These calculated values have been blurred a little, so none is exact.

In approximate r²SCAN+rVV10 with HSE06 band edges, the valence band discontinuity ΔE$_v$ (positive if higher in phosphorene) associated with the 2D heterostructure MoSTe/phosphorene (remark: this method failed a lab check: barrier for holes) is about -0.40 eV.
According to approximate r²SCAN+rVV10 with HSE06 band edges, the valence band discontinuity ΔE$_v$ (positive if higher in WTe$_2$) for the 2D heterostructure MoSeTe/WTe$_2$ (remark: this method failed a lab check: barrier for holes) equals 0.10 eV.
For the 2D heterostructure SnS$_2$/CdPSe$_3$ (remark: this method failed a lab check: barrier for holes), we find the approximate r²SCAN+rVV10 with HSE06 band edges valence band discontinuity ΔE$_v$ (positive if higher in CdPSe$_3$) to be 1.44 eV.
With the approximate r²SCAN+rVV10 with HSE06 band edges functional, the valence band discontinuity ΔE$_v$ (positive if higher in PtSSe) for PtS2 on PtSSe (remark: this method failed a lab check: barrier for holes) works out to 0.2 eV.
Modelling the 2D heterostructure PtSe$_2$/ZrSe$_3$ (remark: this method failed a lab check: barrier for holes) with approximate r²SCAN+rVV10 with HSE06 band edges, one finds that the valence band discontinuity ΔE$_v$ (positive if higher in ZrSe$_3$) is about 0.6 eV.
Density functional theory with approximate r²SCAN+rVV10 with HSE06 band edges puts the valence band discontinuity ΔE$_v$ (positive if higher in phosphorene) for the 2D heterostructure SbI$_3$/phosphorene (remark: this method failed a lab check: barrier for holes) at 0.73 eV.
According to approximate r²SCAN+rVV10 with HSE06 band edges, the valence band discontinuity ΔE$_v$ (positive if higher in BiTeCl) for the 2D heterostructure WTeSe/BiTeCl (remark: unreliable, as it has next to no gap; this method failed a lab check: barrier for holes) equals about -1.1 eV.
The approximate r²SCAN+rVV10 with HSE06 band edges value of the valence band discontinuity ΔE$_v$ (positive if higher in PtTe$_2$) for the 2D heterostructure BiOCl/PtTe$_2$ (remark: unreliable, as it has next to no gap; this method failed a lab check: barrier for holes) is 4.21 eV.
Approximate r²SCAN+rVV10 with HSE06 band edges puts the valence band discontinuity ΔE$_v$ (positive if higher in PtTeSe) for the 2D heterostructure PtTeS/PtTeSe (remark: this method failed a lab check: barrier for holes) at about 0.99 eV.
The predicted valence band discontinuity ΔE$_v$ (positive if higher in HfSeS) for the 2D heterostructure WTe$_2$/HfSeS (remark: unreliable, as it has next to no gap; this method failed a lab check: barrier for holes), using approximate r²SCAN+rVV10 with HSE06 band edges, is about -1.0 eV.
With approximate r²SCAN+rVV10 with HSE06 band edges, the valence band discontinuity ΔE$_v$ (positive if higher in Mo$_{0.75}$W$_{0.25}$S$_2$) for the 2D heterostructure MoSeS/Mo$_{0.75}$W$_{0.25}$S$_2$ (remark: this method failed a lab check: barrier for holes) is about 0.56 eV.
System: the 2D heterostructure SnS$_2$/PtSSe (remark: this method failed a lab check: barrier for holes); functional: approximate r²SCAN+rVV10 with HSE06 band edges; valence band discontinuity ΔE$_v$ (positive if higher in PtSSe): 1.3 eV.
Q: What is the approximate r²SCAN+rVV10 with HSE06 band edges valence band discontinuity ΔE$_v$ (positive if higher in In$_2$Se$_3$-oct) for the 2D heterostructure ZrNI/In2Se3-oct (remark: unreliable, as it has next to no gap; this method failed a lab check: barrier for holes)? A: -0.7 eV.
Here the valence band discontinuity ΔE$_v$ (positive if higher in In$_2$Se$_3$-oct) for Bi2Se3 on In2Se3-oct (remark: this method failed a lab check: barrier for holes) is given by approximate r²SCAN+rVV10 with HSE06 band edges as -0.7 eV.
Based on approximate r²SCAN+rVV10 with HSE06 band edges, the valence band discontinuity ΔE$_v$ (positive if higher in CdI$_2$) for the 2D heterostructure Mo$_{0.5}$W$_{0.5}$Se$_2$/CdI$_2$ (remark: this method failed a lab check: barrier for holes) is estimated at about -0.92 eV.
Q: What is the approximate r²SCAN+rVV10 with HSE06 band edges valence band discontinuity ΔE$_v$ (positive if higher in MoSeTe) for the 2D heterostructure SnSe$_2$/MoSeTe (remark: unreliable, as it has next to no gap; this method failed a lab check: barrier for holes)? A: about 1.1 eV.
As for MgPSe3 on WSe2 (remark: this method failed a lab check: barrier for holes), the valence band discontinuity ΔE$_v$ (positive if higher in WSe$_2$) with approximate r²SCAN+rVV10 with HSE06 band edges comes out at about 1.06 eV.
Turning to MoSeTe on CdI2 (remark: this method failed a lab check: barrier for holes), the approximate r²SCAN+rVV10 with HSE06 band edges valence band discontinuity ΔE$_v$ (positive if higher in CdI$_2$) amounts to about -1.95 eV.
